At the ML-DFT (r2SCAN) level, amorphous Al67La22Sc7Si4 oxide (remark: a learned potential made the glass) shows an estimated gap with tail states of 4.18 eV. At the ML-DFT (r2SCAN) level, the interface between Co$_3$Ir and amorphous ZrO$_2$, interfacial oxygen 7 nm⁻² (remark: a learned potential made the glass; this method failed a lab check) shows an effective work function of 5.31 eV. According to ML-r2SCAN+rVV10, the (0001) facet of trigonal NiNb$_6$S$_8$ (space group P-3) has a work function of 4.67 eV. At the ML-r2SCAN+rVV10 level, tetragonal SrAg$_2$SeS (space group I4cm) shows a mean electron mass of 0.248 electron masses. According to ML-r2SCAN+rVV10 with HSE06 band edges, Ir(001) on a Li$_2$O(110) substrate has an electron barrier of 3.75 eV. At the ML model of a dielectric-dependent hybrid with spin–orbit coupling level, the LaAl$_{0.25}$Sc$_{0.75}$O$_3$/LaScO$_3$ heterojunction, coherently strained to (001)-oriented PrScO$_3$ (remark: this method failed a lab check) shows an electron barrier from the first layer into the second of -0.08 eV. At the ML-DFT (r2SCAN) level, monoclinic Ag$_5$F$_6$ (space group C2/m) shows an estimated band gap of 0.00 eV. According to ML-r2SCAN+rVV10, F-43m ZnS(110) on P-3m1 Ge2As2Te5(0001) (remark: this method failed a lab check) has a work of separation of 0.27 J/m².